Surrogate-model predictions for possibly hypothetical materials:

ML-r2SCAN+U and HSE06 run on Na2SrCoV2O8 (P-3) finished: birefringence δ = 0.027
ML-r2SCAN+rVV10 run on C12H14O10 (P-1), (101) surface finished: isotropic part of the surface stress tensor (positive for tension) = 0.12 N/m
ML-r2SCAN run on Hf8Mg2NbAl7Pd4 (I-43m) finished: reflectivity (450 nm) = 54.1 %
ML-r2SCAN run on KTi2N3 (Cmcm) finished: effective electron mass in the c direction = 0.30 m_0
ML-r2SCAN run on LaGe2Al6 (P4/mmm) finished: interband contribution to ε_2 at 1.5 eV = 46.2
ML-r2SCAN run on Ca6Si9Ni3Ir4Pt8 (R-3m) finished: minimum plasma energy ħω_p = 1.72 eV
ML-r2SCAN run on Ca2HfMn2Fe6Ir2 (Pmmn) finished: average volume per atom = 16.4 A^3/atom
ML-r2SCAN run on Hf4NbB4 (I4/m) finished: Θ_D = 473 K
ML-r2SCAN+rVV10 run on P63/mmc YSF(0001) grown on Fm-3m Pt(111) finished: shortest interfacial contact distance = 2.26 Å
ML-r2SCAN run on ZnIr2Se4 (Fd-3m), calculated at 300 K finished: C_V/V = 1.89 MJ/(m³ K)
ML-r2SCAN+rVV10 run on Cs3PbIn3Br8 (R-3m) finished: predicted E_g^dir = 2.93 eV
ML-r2SCAN run on LaHf4ZrFe4Mo2 (C2/m) finished: S-wave velocity V_S = 2.12 km s⁻¹
ML-r2SCAN run on La4NbRh5 (P4/mmm) finished: C66 = 21.3 GPa
ML-r2SCAN+U and HSE06 run on La3YBi4O12 (Pm) finished: largest shear piezoelectric modulus d = 65 pC/N
ML-r2SCAN run on Nb2Fe3Ni (P63/mmc) finished: largest intraband plasma frequency = 2.23 eV
ML-r2SCAN run on Ga14AlVO24 (P1) finished: gravimetric heat capacity at constant volume (298 K) = 0.508 J g⁻¹ K⁻¹
ML-r2SCAN run on Zr2Sb2O9 (C2/c) finished: net magnetization = 0.000 μB/atom
ML-r2SCAN run on Sc5B6 (Cmmm) finished: interband contribution to ε_2 at 0.5 eV = 35.3
ML-r2SCAN run on RaCuMg30O32 (P4/mmm), calculated at 300 K finished: anharmonic phonon linewidth as a percentage of phonon frequency (weighted by heat capacity) = 1.51
ML-r2SCAN run on Mg9Ga2Ge (P4/mmm), neutral Mg vacancy (V_Mg), Mg-rich regime finished: E_f (unrelaxed) = 0.63 eV
ML-r2SCAN+U run on Ba3MnWO8 (Pmna) finished: vibrational Helmholtz free energy at 298 K = 23 meV per atom
ML-r2SCAN with HSE06 band edges run on Ti(SeO3)2 (P21/c), H interstitial (H_i), at the chemical potential limit most favorable to the defect (remark: further charges may be stable) finished: formation energy at the VBM for charge state +1 = -1.97 eV
ML-r2SCAN run on CaGa2SiO6 (C2/c) finished: vibrational Helmholtz free energy at 298 K = 53 meV per atom
ML-r2SCAN run on La4Pt2Cu (I41/amd) finished: ħω_p (intraband, unscreened) = 2.26 eV